Estimates, from a fitted model

# ML-estimated static dielectric constant; ML-estimated formation energy [eV/atom]; ML-estimated forbidden gap [electron-volts]; ML-estimated total thermal conductivity [W/(cm K)]
NaAlAg3GaP2O10, 9 -2.07 3.55 0.0122
Ba₂NdVO₆ (C2/m), 23 -3.21 3.11 0.0168
NaMgB2F9, 4.5 -3.33 11.28 0.0252
ZnO0.93S0.07, 9 -1.77 3.09 0.142
SrHf0.58Ti0.42O3 (Pm-3m), 72 -3.59 3.56 0.058
PdCl, 8 -0.47 1.51 0.057
Ba₃MgO₄ (Fm-3m), 23 -2.89 4.39 0.0143
Ba₂InTaLa₀.₀₂₅₂Sc₀.₀₁₀₈O₆.₀₅₄, 26 -3.04 4.21 0.0403
MnAgSnO₄ (Pnma), 13 -1.58 1.84 0.0224
CuEuO3, 29 -2.06 1.10 0.0491
ZnAlSO₄(OH) (P2₁/c), 7.3 -2.01 6.17 0.0219
CaCo₀.₉₂Al₀.₁₆Ge₀.₀₃Si₁.₈₉O₆, 8 -2.93 3.94 0.0375
YZn3GaO6, 11 -2.39 3.59 0.093
CaO₅SnTi, 40 -2.85 3.48 0.0341
CeSmNb4O13, 39 -3.22 2.82 0.0170
P₄Fe₂O₁₃, 8 -2.26 2.87 0.052